ML-r2SCAN shifted to the HSE06 gap with spin–orbit coupling gives RaSrAg3BiSb2O10 [P-1] an optical absorption coefficient for vertical transitions at a wavelength of 589 nm of 0.0 per μm.